Estimates from a network trained on simulations (not first-principles results):

Within ML-r2SCAN+U and HSE06, KV(BO$_3$)$_2$ [R$\bar{3}$] is found to have an electronic polarisability of 13 Å³ per formula unit. Within ML-r2SCAN and r2SCAN+rVV10, TePt$_2$SeO$_6$ [Fmm2] is found to have an electronic polarisability of 21 Å³ per formula unit. La$_2$As$_4$O$_9$ [P$\bar{1}$] was studied in ML-DFT (r2SCAN), where its electronic polarisability equals 28 Å³ per formula unit. Ba$_3$PbMg$_2$Si$_4$S$_{14}$ [Cm] was studied in ML-DFT (r2SCAN), where its electronic polarisability equals 69 Å³ per formula unit. K$_2$MnF$_6$ [Pmmn] was studied in ML-r2SCAN+U and HSE06, where its electronic polarisability equals 9 Å³ per formula unit. C$_{16}$H$_{12}$N$_2$S [P$\bar{1}$] was studied in ML-DFT (r2SCAN), where its electronic polarisability equals 32 Å³ per formula unit. Within ML-hybrid DFT (HSE06), KAgPSe3 [Cmcm] is found to have an electronic polarisability of 30 Å³ per formula unit. In$_2$SnSiP$_4$ [I$\bar{4}$] was studied in ML-hybrid DFT (HSE06), where its electronic polarisability equals 36 Å³ per formula unit.